Surrogate-model predictions for possibly hypothetical materials:

Crystal & Space group & Method & Sunlight absorbed by an opaque piece [%] \\
\hline
TaNi3WC4 & Im-3m & ML-DFT (r2SCAN) & 44.2 \\
Mg5TiPd6 & Immm & ML-DFT (r2SCAN) & 32.4 \\